# ML estimates for possibly hypothetical materials

N on O's site in CaAl2Si2O8 [P-1] (in the growth that favours it most) was studied in ML-r2SCAN with HSE06 band edges (remark: further charges may be stable), where its formation energy with Fermi level in mid gap equals 2.34 eV.